tetragonal VNi3(112)/scheelite-type calcium tungstate (001) by ML-r2SCAN+rVV10 (remark: this method failed a lab check) → work of separation 1.5 J/m²